Sb2S3(100)/MgO(100) heterojunction
functional: ML-r2SCAN+rVV10 with HSE06 band edges
ΔEv (Sb2S3 relative to MgO): 0.80 eV

I-42d AgInS2(101) on P-3m1 SnSe2(0001)
functional: ML-r2SCAN+rVV10 with HSE06 band edges
ΔEv (AgInS2 relative to SnSe2): 0.37 eV

BiOF(001)/BaZnO2(10-10) heterojunction
functional: ML-r2SCAN+rVV10 with HSE06 band edges
ΔEv (BiOF relative to BaZnO2): -0.95 eV

SrCl2(110)/K2Te(110) heterojunction
functional: ML-r2SCAN+rVV10 with HSE06 band edges
ΔEv (SrCl2 relative to K2Te): -3.04 eV

CaF2(110)/RbHoS2(11-20) heterojunction, coincidence cell 2
functional: ML-r2SCAN+rVV10 with HSE06 band edges
remark: 4f levels left out
ΔEv (CaF2 relative to RbHoS2): -4.73 eV

PtGeSe(010)/InP(110) heterojunction, coincidence cell 3
functional: ML-r2SCAN+rVV10 with HSE06 band edges
ΔEv (PtGeSe relative to InP): 0.24 eV

CsS(101)/Ba3GeO(010) heterojunction
functional: ML-r2SCAN+rVV10 with HSE06 band edges
ΔEv (CsS relative to Ba3GeO): -2.33 eV

MnTiO3(10-14)/InN(10-10) heterojunction
functional: ML-r2SCAN+rVV10 with HSE06 band edges
ΔEv (MnTiO3 relative to InN): -0.53 eV

AlInAs2(100) [zincblende (110)]/Ta2O5(111) heterojunction
functional: ML-r2SCAN+rVV10 with HSE06 band edges
ΔEv (AlInAs2 relative to Ta2O5): 3.45 eV

ScAl3C3(0001)/CeO2(111) heterojunction
functional: ML-r2SCAN+rVV10 with HSE06 band edges
ΔEv (ScAl3C3 relative to CeO2): 2.77 eV

hexagonal MoTe2(0001)/trigonal GeO2(10-10) heterojunction
functional: ML-r2SCAN+rVV10 with HSE06 band edges
ΔEv (MoTe2 relative to GeO2): 3.76 eV

Nd2O2Se(01-11)/Sm2O2S(01-11) heterojunction
functional: ML-r2SCAN+rVV10 with HSE06 band edges
remark: 4f levels left out
ΔEv (Nd2O2Se relative to Sm2O2S): 0.74 eV